ML estimates for known or invented materials.

With ML-r2SCAN+rVV10, we obtain for SiNTeOI5(210) (Pnma, orthorhombic) a γ_surf of 0.1 J/m2.
With ML-r²SCAN, we obtain for RbY2Ag (P-62m, hexagonal) a plasma frequency of 1.9 eV.